Wherever a method is named below, the value is a machine-learned estimate of what it would give, not a calculation or measurement. Some random noise has been added.

Question: For Pd(001) on W2C(111) with a sheet density of 1.3e15 boron atoms per cm² where the two meet (remark: this method has passed no lab check, and failed one on pairs that react), what is the relaxed separation energy per unit area in estimated r2SCAN+rVV10? Answer: 3.7 J m⁻².
Next is a monovacancy with one Te and three Se substituted in its first shell in Si, where estimated hybrid DFT (HSE06) puts the total neutral-cluster binding energy at 10.8 eV.
In estimated DFT (r2SCAN), the relaxed separation work (lower of the values for leaving the impurity on the film or on the substrate) associated with Bi(0001)/ThO2(111) with chlorine at 3.3 atoms per nm² between film and substrate (remark: not checked against measurements) is 0.2 J m⁻².
Within the estimated hybrid DFT (HSE06) approximation, the pair binding energy for neutral pair from neutral constituents (positive means attraction) for the Be-Br pair (BeGe–BrSi) in zinc-blende SiGe (F-43m, no. 216, an ordered alloy) takes the value about 2.71 eV.
Based on estimated DFT (r2SCAN), the best-site segregation energy for an interstitial oxygen atom at the boundary between Ge(111) and a film of Pt (remark: an idealized interface) is estimated at about -0.6 eV.
For one beryllium atom in place of a host Si atom at the interface between WGe2 and Si(100) (remark: an idealized interface), we find the estimated DFT (r2SCAN) segregation energy per dopant atom to be -1.5 eV.
Entry for interstitial sulfur at the Si(100) face beneath a layer of Eu (remark: an idealized interface): estimated DFT (r2SCAN) interfacial segregation energy (energy at the preferred interface site, taking the semiconductor interior as zero) = about -5.46 eV.
